These calculated values have been blurred a little, so none is exact

With approximate HSE06, we obtain for a nearest-neighbor N$_{\mathrm{S}}$–Re$_{\mathrm{W}}$ pair in tungstenite (WS$_2$) (space group P6$_3$/mmc) (remark: the donor level of Re_W is probably too deep) a binding energy (neutral pair from neutral constituents, energy cost of separating the pair) of 1.41 eV.
Calculations on interstitial Be diffusion in bixbyite Sc$_2$O$_3$ (q=+2) with approximate r²SCAN yield an E$_{mig}$ for 3D diffusion of 1.61 eV.
Calculations on a nearest-neighbor S$_{\mathrm{N}}$–Zr$_{\mathrm{Al}}$ pair in wurtzite AlN with approximate HSE06 yield an ε(+2/+1) − E$_v$ of 3.47 eV.
Calculations on Zr migration by the vacancy mechanism in GeO2 (space group P42/mnm) (rutile, on Ge's site, paired with a vacancy of Ge, charge -4) with approximate r²SCAN yield a migration barrier height along [1 1 0] of 2.75 eV.
With approximate r²SCAN, we obtain for diffusion of Cu-site Nb via Cu vacancies in fcc Cu an E$_{mig}$ for 3D diffusion of 1.01 eV.
Calculations on a nearest-neighbor Al$_{\mathrm{In}}$–Zn$_{\mathrm{In}}$ pair in bixbyite In$_2$O$_3$ with approximate HSE06 yield a binding energy (Al$_{\mathrm{In}}$ (q = 0) + Zn$_{\mathrm{In}}$ (q = -1) → (Al$_{\mathrm{In}}$-Zn$_{\mathrm{In}}$) (q = -1), energy cost of separating the pair) of -0.1 eV.
Calculations on C on O's site next to Ga on Al's site in α-Al2O3 (space group R-3c) with approximate HSE06 (remark: C_O–Ga_Al(+6) may not be converged; C_O–Ga_Al(+4) may not be converged) yield an ε(+6/+4) − E$_v$ of 0.65 eV.
Calculations on a nearest-neighbor Ge$_{\mathrm{Zr}}$–N$_{\mathrm{O}}$ pair in monoclinic ZrO$_2$ (space group P2$_1$/c) with approximate HSE06 yield an ε(+4/+3) − E$_v$ of 1.47 eV.
Calculations on a nearest-neighbor La$_{\mathrm{Hf}}$–Lu$_{\mathrm{Hf}}$ pair in monoclinic HfO$_2$ (space group P2$_1$/c) with approximate HSE06 (remark: the host may rearrange around La_Hf–Lu_Hf(0)) yield a binding energy (La$_{\mathrm{Hf}}$ (q = 0) + Lu$_{\mathrm{Hf}}$ (q = 0) → (La$_{\mathrm{Hf}}$-Lu$_{\mathrm{Hf}}$) (q = 0), energy cost of separating the pair) of 0.69 eV.
Calculations on a nearest-neighbor O$_{\mathrm{C}}$–Si$_{\mathrm{C}}$ pair in 4H-SiC with approximate HSE06 yield an ε(+2/0) − E$_v$ of 1.87 eV.
Calculations on a nearest-neighbor Al$_{\mathrm{C}}$–P$_{\mathrm{C}}$ pair in C (space group Fd-3m) with approximate HSE06 yield an ε(0/-2) − E$_v$ of 5.17 eV.
With approximate HSE06, we obtain for a nearest-neighbor Al$_{\mathrm{Si}}$–Si$_{\mathrm{N}}$ pair in beta-Si$_3$N$_4$ an ε(0/-2) − E$_v$ of 3.47 eV.
Calculations on a nearest-neighbor Va$_{\mathrm{B}}$–H$_{\mathrm{i}}$ pair in h-BN with approximate HSE06 (remark: v_B can rearrange into a lower defect) yield a binding energy (Va$_{\mathrm{B}}$ (q = -1) + H$_{\mathrm{i}}$ (q = 0) → (Va$_{\mathrm{B}}$-H$_{\mathrm{i}}$) (q = -1), energy cost of separating the pair) of 5.71 eV.
Calculations on Bi on Si's site next to Pt on Si's site in diamond cubic Si (space group Fd-3m) with approximate HSE06 (remark: Bi_Si–Pt_Si(-1) has rearranged away from the named sites) yield an ε(0/-1) − E$_v$ of 1.18 eV.
Calculations on Re on W's site next to a vacancy of Se in 2H-WSe2 (space group P63/mmc) with approximate HSE06 yield an ε(0/-1) − E$_v$ of 1.59 eV.
With approximate HSE06, we obtain for a nearest-neighbor Mg$_{\mathrm{Si}}$–Na$_{\mathrm{i}}$ pair in alpha-quartz SiO$_2$ (remark: the host may rearrange around Mg_Si–Na_i(+2); the host may rearrange around Mg_Si–Na_i(+1)) an ε(+2/+1) − E$_v$ of 0.13 eV.
Calculations on diffusion of Ta-site Si via Ta vacancies in rock-salt TaC with approximate r²SCAN (remark: The lowest form has the vacancy as far from the guest as the definition allows, so they may repel, and be kept together only by the definition) yield an E$_{mig}$ for 3D diffusion of 4.32 eV.
With approximate HSE06, we obtain for a nearest-neighbor Al$_{\mathrm{La}}$–Zr$_{\mathrm{La}}$ pair in A-type La$_2$O$_3$ a binding energy (Al$_{\mathrm{La}}$ (q = 0) + Zr$_{\mathrm{La}}$ (q = -1) → (Al$_{\mathrm{La}}$-Zr$_{\mathrm{La}}$) (q = -1), energy cost of separating the pair) of 0.63 eV.
With approximate HSE06, we obtain for a nearest-neighbor P$_{\mathrm{Si}}$–P$_{\mathrm{Si}}$ pair in zinc-blende Si$_{0.5}$Ge$_{0.5}$ (space group F-43m) (ordered mixed crystal) (remark: P_Si–P_Si(+2) can rearrange into a lower defect; P_Si–P_Si can rearrange into a lower defect; P_Si(+1) can rearrange into a lower defect) a binding energy (E$_F$ at the VBM, energy cost of separating the pair) of -0.74 eV.
With approximate HSE06, we obtain for Be on Ga's site next to S on N's site in wurtzite GaN (space group P63mc) a binding energy (Be$_{\mathrm{Ga}}$ (q = -1) + S$_{\mathrm{N}}$ (q = +1) → (Be$_{\mathrm{Ga}}$-S$_{\mathrm{N}}$) (q = 0), energy cost of separating the pair) of 1.2 eV.
Calculations on As migration by the interstitial mechanism in Ge (space group Fd-3m) (diamond-cubic, charge +1) with approximate r²SCAN yield an E$_{mig}$ for 3D diffusion of 0.85 eV.
With approximate HSE06, we obtain for a nearest-neighbor N$_{\mathrm{As}}$–O$_{\mathrm{As}}$ pair in zinc-blende GaAs a binding energy (E$_F$ at the VBM, energy cost of separating the pair) of 0.19 eV.
With approximate HSE06, we obtain for P on In's site next to Se on P's site in zinc-blende InP (space group F-43m) an ε(+2/+1) − E$_v$ of 0.32 eV.
With approximate r²SCAN, we obtain for diffusion of Y-site La via Y vacancies in rhombohedral YOF (q=-3) a migration barrier in the (0 0 1) plane of 3.54 eV.